Surrogate-model predictions

crystal & symmetry & system & functional & migration barrier [eV] \\
\hline
ZnSe & F-43m & W migration by the vacancy mechanism, zinc-blende, on Zn's site, paired with a vacancy of Zn, charge +2 & estimated r²SCAN & 1.96 \\